Cu$_3$Li$_2$Sb$_3$As$_6$O$_{20}$ in I$\bar{4}$m2 | ML-r2SCAN | bulk over shear modulus 1.89
BiHgSrNa in P4/nmm | ML-r2SCAN+rVV10 | bulk over shear modulus 1.56